- Pt(001) on TaN-ended TaN(0001) (ε-TaN structure): ML-r2SCAN+rVV10 (remark: this method failed a lab check) work of interfacial separation per unit area 2.9 J/m^2
- W2FeNi (space group Cmm2): ML-DFT (r2SCAN) ΔH_f 0.1 eV/atom
- InSbTe3 (space group P2_1/m, No. 11), (3 1 -1) face: ML-r2SCAN+rVV10 surface formation energy 0.3 J/m^2
- Tl3MoF6 (space group P2_1/c, No. 14): ML-r2SCAN+U bulk modulus B 31 GPa
- NiO (100) (Fm-3m) with a BaNb2O6 (001) (C222_1) overlayer: ML-r2SCAN+rVV10 with HSE06 band edges valence band offset ΔE_v (positive if lower in NiO) -1.6 eV
- B79P21 glass: ML-DFT (r2SCAN) (remark: a learned potential made the glass) ρ 4.4 g/cm³
- Cd (0001)/bixbyite-structured Y2O3 (110): ML-r2SCAN+rVV10 with HSE06 band edges electron barrier height 2.3 eV
- BiNbO4 (space group R3): ML-SCAN predicted VBM–CBM gap 3.5 eV
- MgB7 (001) (Imma) on YSF (0001) (P6_3/mmc): ML-r2SCAN+rVV10 (remark: this method failed a lab check) interface separation energy 1.3 J/m^2
- Zr3Ni3Zn (space group Cmcm, No. 63): ML-DFT (r2SCAN) ΔH_f -0.4 eV/atom
- Sr2AlSbO5 (space group P-1, No. 2), at 300 K: ML-DFT (r2SCAN) κ_L (isotopically pure) 2.2 W/(m·K)
- Si0.72B0.28O1.447N0.276 glass: ML-r2SCAN with HSE06's shift (remark: a learned potential made the glass; this method failed a lab check) predicted E_Tauc 6.0 eV
- Cr(110) on BaO(001) (rock salt structure): ML-r2SCAN+rVV10 with HSE06 band edges electron barrier height 0.5 eV
- 1L GeSe supported on Mo (100): ML-r2SCAN+rVV10 with HSE06 band edges (remark: this method failed a lab check) electron barrier height 1.0 eV
- Li8GeO6 (space group P-1, No. 2), (1 0 0) face: ML-DFT (r2SCAN) valence band maximum below the vacuum level 4.8 eV
- olivine-type Mg2SiSe4, silicon-on-selenium antisite: ML-r2SCAN with HSE06 band edges (remark: further charges may be stable) (1+/0) thermodynamic transition level above the valence band edge 1.4 eV
- Li7Ru5O12 (space group C2/m, No. 12): ML-DFT (r2SCAN) bulk modulus B 123 GPa
- 1L HfSe2 supported on Bi (0001): ML-r2SCAN+rVV10 unrelaxed work of separation W_sep 0.3 J/m^2
- SrCaSn (100) (Pnma) on PrAlO3 (10-14) (R-3c): ML-r2SCAN+rVV10 (remark: this method failed a lab check) interface separation energy 1.0 J/m^2
- amorphous As83Y17 oxide: ML-DFT (r2SCAN) (remark: a learned potential made the glass) per-atom formation energy -2.1 eV/atom
- Cd(0001) on BaO(001) (rock salt structure): ML-r2SCAN+rVV10 with HSE06 band edges electron barrier height 1.4 eV
- PrAsO4 (space group I4_1/a, No. 88): ML-DFT (r2SCAN) electron effective mass 0.6 m_e
- ScNiGa3 (space group Cmcm, No. 63): ML-DFT (r2SCAN) plasma frequency 4.2 eV
- C12H10O2 (space group Pc, No. 7): ML-r2SCAN+rVV10 electron effective mass 4 m_e
- Pb4Al2O7 (space group P-3, No. 147), (0001) face: ML-DFT (r2SCAN) surface formation energy 0.2 J/m^2
- ZnWO4 (010) (P2/c) with a ScPtSb (110) (F-43m) overlayer: ML-r2SCAN+rVV10 with HSE06 band edges valence band offset ΔE_v (positive if lower in ZnWO4) 4.1 eV
- Si3N4 (0001) (P6_3/m) with a Cr2O3 (0001) (R-3c) overlayer: ML-r2SCAN+rVV10 with HSE06 band edges valence band offset ΔE_v (positive if lower in Si3N4) -1.5 eV
- ZnFe9SiO15 (space group Cc, No. 9): ML-PBEsol+U ε_∞ 6.3
- Y2CsZrN2 (space group P6_3/mmc, No. 194), (10-12) face: ML-DFT (PBEsol) surface formation energy 0.6 J/m^2
- RbHfF5 (space group Cmce, No. 64), europium substituting for hafnium, in the growth that favours it most: ML-r2SCAN with HSE06 band edges (remark: further charges may be stable) defect formation energy at mid-gap 0.1 eV
- Mo2CdN (space group P6_3/mmc, No. 194), neutral missing nitrogen atom, N-rich: ML-DFT (r2SCAN) energy of formation 1.6 eV
- Se25S75 glass: an ML model of a learned potential ρ 2.5 g/cm³